# Predictions of a model fitted to DFT for real and hypothetical materials (not simulated directly)

Nb4Ag (space group #69)
functional: ML-r²SCAN
rms band velocity at the Fermi level: 4.72 ×10⁵ m/s

Ba2NiCuP2 (space group #187)
functional: ML-r²SCAN
rms band velocity at the Fermi level: 4.71 ×10⁵ m/s